Machine-learning estimates, not calculations

According to surrogate HSE06, Te at a site normally held by O directly beside the V_O defect in α-Al2O3 has a fixed-charge binding energy for Te_O(+1) + v_O(+2) → Te_O–v_O(+3) of 0.96 eV.
At the ML-estimated HSE06 level, a nearest-neighbor pair of interstitial N and Ca in place of one Hf atom in monoclinic HfO2 (space group P21/c) shows a fixed-charge binding energy for Ca_Hf(-2) + N_i(+2) → Ca_Hf–N_i(0) of 1.7 eV.
According to ML-estimated HSE06, the V_C-Na_i complex in 4H-SiC has a binding energy of the -1 complex of 2.5 eV.
According to estimated HSE06, the N_O-C_i pair in β-Ga2O3 has a binding energy of the complex formed via N_O(0) + C_i(+2) → N_O–C_i(+2) of 1 eV.